ML estimates:

[ML-DFT-r2SCAN] Ni₂₁Cu₆Al₂₃Si₄ (space group P4̄3m): largest atomic moment = 0.222 μB
[ML-DFT-r2SCAN] Ca10Zr8Ag3As8 (space group Pmm2): bulk over shear modulus = 1.65
[ML-r²SCAN+U] Cu₂Ti₃O₈ (space group P1̄): estimated least direct gap = 2.05 eV
[ML-DFT-r2SCAN] Sr₃La₂Ti₉Al₁₀ (space group P4̄): states at the Fermi level = 0.494 per eV per atom
[ML-DFT-r2SCAN] La₂PdIn₃ (space group P6₃/mmc): reflectance (450 nm) = 54.5 %
[ML-r²SCAN+rVV10 shifted to the HSE06 gap] C₅H₉PrN₂O₈ (space group C222₁): onset of direct absorption at 1 per μm = 6.41 eV
[ML-r²SCAN+rVV10] Ag2CdSiTe2Se2 (space group P21): vibrational free energy (600 K) = -219 meV/atom
[ML-DFT-r2SCAN] La6CuAg8Au7 (space group R3): longitudinal sound speed = 3.17 km/s